Formula & Space group & Method & Result \\
\hline
KCoB4O6F3 & P2_1/c & ML-r2SCAN+U and HSE06 & ion-clamped dielectric constant 2.30 \\
TlAlO3 & Pnma & ML-r2SCAN & ε_elec from r2SCAN 5.37 \\
MgBe7Zn4Te12 & Cc & ML-r2SCAN & ε_elec from r2SCAN 7.03 \\
Na2Nb2V2CdWO15 & R-3m & ML-HSE06 & ion-clamped dielectric constant 4.11 \\
Sn2Nb2O7 & C2/c & ML-HSE06 & ion-clamped dielectric constant 5.47 \\
K2PbAs4O12 & I-4 & ML-HSE06 & ion-clamped dielectric constant 2.87 \\
YInO3 & P6_3cm & ML-HSE06 & ion-clamped dielectric constant 3.85 \\
Hf5Mn2W3O20 & C2/m & ML-r2SCAN+U and PBEsol+U & ion-clamped dielectric constant 5.66 \\
K2Re3Se3S3 & C2/c & ML-r2SCAN & ε_elec from r2SCAN 6.90 \\
Bi2S3 & P62 & ML-r2SCAN & ε_elec from r2SCAN 10.4 \\
SrZnW3O11 & P2_1 & ML-r2SCAN & ion-clamped dielectric constant 4.22 \\
La3NiAlS7 & P6_3 & ML-r2SCAN and HSE06 & ion-clamped dielectric constant 6.01 \\
LuTa2BO8 & Cm & ML-HSE06, on the structure from r2SCAN+rVV10 & optical dielectric constant ε∞ calculated with HSE06 4.24 \\
SrAcAl3O7 & Cmm2 & ML-r2SCAN & ε_elec from r2SCAN 3.05 \\
Na2TiSi4O11 & P3m1 & ML-r2SCAN & ε_elec from r2SCAN 2.82 \\
Cs2NaTaTe4 & P-1 & ML-r2SCAN and r2SCAN+rVV10 & ion-clamped dielectric constant 4.65 \\
HgSiN2 & P-42c & ML-r2SCAN & ε_elec from r2SCAN 7.15 \\
Ca2PI & R-3m & ML-r2SCAN & ε_elec from r2SCAN 5.35 \\
ZnIn2Te3O & P1 & ML-r2SCAN and r2SCAN+rVV10 & ion-clamped dielectric constant 8.4 \\
La2Mg7As6O19 & P312 & ML-r2SCAN & ion-clamped dielectric constant 3.34 \\
CdZrO3 & R-3 & ML-r2SCAN & ε_elec from r2SCAN 4.41 \\
BaTiN2 & R-3m & ML-HSE06 & ion-clamped dielectric constant 8.9 \\
CaZrS3 & Imma & ML-r2SCAN & ion-clamped dielectric constant 7.82 \\
RbBiSiS4 & P21/c & ML-r2SCAN and r2SCAN+rVV10 & ion-clamped dielectric constant 5.54 \\
Na2Ti2O5 & Ima2 & ML-HSE06 & ion-clamped dielectric constant 3.89 \\
tetragonal CsAgCl2 & - & ML-HSE06 & ion-clamped dielectric constant 2.92 \\
MgSn3GeTe2Se3 & P3m1 & ML-r2SCANh & ion-clamped dielectric constant 17.2 \\
ordered Mg0.5Cd0.5Te & I-42d & ML-r2SCAN & ε_elec from r2SCAN 5.98 \\
Lu2Cu2O2SeS & P4mm & ML-HSE06 & ion-clamped dielectric constant 6.28 \\
Bi3PaO7 & P-1 & ML-HSE06 & ion-clamped dielectric constant 5.12 \\
LiBaNbTe4 & I-4 & ML-r2SCAN & ε_elec from r2SCAN 7.98 \\
Tl2Cd31Be7S40 & P1 & ML-r2SCAN and r2SCAN+rVV10 & ion-clamped dielectric constant 6.07 \\